Estimates for ideal, clean interfaces

Crystal; Theory; Remark; Result
tetragonal V8N(110) on tetragonal CoPt(001); ML-r2SCAN+rVV10; -; ideal work of separation (W_sep) 5.1 J m⁻²
cubic NiMnSb(111) on cubic nickel monoaluminide (110); ML-r2SCAN+rVV10; -; ideal work of separation (W_sep) 2.9 J m⁻²
cubic YAg(111) on cubic ThRh3(111); ML-r2SCAN+rVV10; -; ideal work of separation (W_sep) 2.9 J m⁻²
cubic MgPd(110) on cubic SrPd2(110); ML-r2SCAN+rVV10; -; ideal work of separation (W_sep) 2.3 J m⁻²
hexagonal niobium gallium carbide (10-10) on tetragonal scandium vanadate (100); ML-r2SCAN+rVV10; this method failed a lab check: work of separation; ideal work of separation (W_sep) 0.8 J m⁻²
interface between CuZn(110) and Ta-ended tantalum nitride (10−12) (tungsten carbide structure); ML-r2SCAN+rVV10; this method has passed no lab check, and failed one on pairs that react; separation work 3.4 J m⁻²
Pbcn Mo2C(010) on Pnma Sr2Ge(100); ML-r2SCAN+rVV10; this method failed a lab check: work of separation; ideal work of separation (W_sep) 1.9 J m⁻²
cubic ZrW2(100) on orthorhombic ruthenium diboride (110); ML-r2SCAN+rVV10; -; ideal work of separation (W_sep) 4.8 J m⁻²
R-3m Pt2Te3(0001) on C2/m CoGe(110); ML-r2SCAN+rVV10; -; ideal work of separation (W_sep) 1.3 J m⁻²
cubic Mo3Ge(110) on cubic scandium trialuminide (110); ML-r2SCAN+rVV10; -; ideal work of separation (W_sep) 4.6 J m⁻²
orthorhombic ruthenium diboride (001) on cubic iridium(111); ML-r2SCAN+rVV10; -; ideal work of separation (W_sep) 3.8 J m⁻²
cubic palladium diarsenide (100) on cubic magnesium sulfide (100); ML-r2SCAN+rVV10; this method failed a lab check: work of separation; ideal work of separation (W_sep) 0.4 J m⁻²
monoclinic Ir4Si5(001) on cubic thallium chloride (110); ML-r2SCAN+rVV10; this method failed a lab check: work of separation; ideal work of separation (W_sep) 0.9 J m⁻²
orthorhombic copper monotelluride (001) on hexagonal niobium digermanide (10-10); ML-r2SCAN+rVV10; -; ideal work of separation (W_sep) 1.2 J m⁻²
Pm-3m HoMg(110) on C2/c Pd5B2(100); ML-r2SCAN+rVV10; -; ideal work of separation (W_sep) 3.5 J m⁻²
Fm-3m AgBr(100) on P4/nmm PbClF(001); ML-r2SCAN+rVV10; -; ideal work of separation (W_sep) 0.6 J m⁻²